# Approximate values from a learned model for possibly hypothetical materials (not simulated directly)

* glaserite-type K₃TmV₂O₈: ML-r2SCAN meta-GGA shear modulus 29 GPa